Approximate values from a learned model for materials that may not exist (not calculations)

According to ML-r²SCAN on a learned potential's paths, La vacancy hopping in lanthanum yttrium oxide [Pnma, orthorhombic] (ion charge: 3, path: the easiest) has a migration barrier of 3.15 eV. According to ML-r²SCAN+rVV10, glassy Si16.6Al16.1Sc9.8O28.8N28.8 (remark: a learned potential made the glass) has a Young's modulus of 166 GPa. According to ML-r²SCANh, Pb2Ca2BaO7 [Cmc21, orthorhombic] has a static dielectric constant of 19.9. At the ML-r²SCAN+rVV10 level, Er2CTe [P63/mmc, hexagonal] shows a formation energy of -1.13 eV per atom. According to ML-HSE, CdGa2TeSe3 [P1] has an electronic permittivity of 6.87. According to ML-r²SCAN, beryllium selenide [F-43m, cubic] (temperature: 300) has a mean lattice thermal conductivity with one isotope of each element at 300 K by the Boltzmann equation in r2SCAN of 168 W/(m K). According to ML-r²SCAN, glassy Mg-Zr-Bi-O (cation ratio Mg:Zr:Bi = 72:20:8) (remark: a learned potential made the glass) has a static dielectric constant of 15.1. At the ML-r²SCAN level, NdCa4O5(120) [I4/m, tetragonal] shows a work function of 2.95 eV. According to ML-HSE, YFeTeSe6 [P312] has an estimated band gap of 0.16 eV. According to ML-GGA-PBEsol, AlRbSi [P4/nmm, tetragonal] has a phonon-limited resistivity at 300 K of 73 μΩ cm. According to ML-r²SCAN, the (0001) surface of Bi2TeSe2 [R-3m] has a surface energy of 0.06 J/m². At the ML-r²SCAN level, a dilute Mg impurity in β-tungsten shows a heat of solution from its element of 1.41 eV.